Surrogate-model predictions

bixbyite Sc2O3 (space group Ia-3), W hopping between interstitial positions, charge state +3
functional: surrogate r²SCAN
migration barrier: 2.4 eV

ZnSe, Ge–vacancy pair moving on the Zn sublattice, charge state 0
functional: surrogate HSE06
migration barrier: 1.78 eV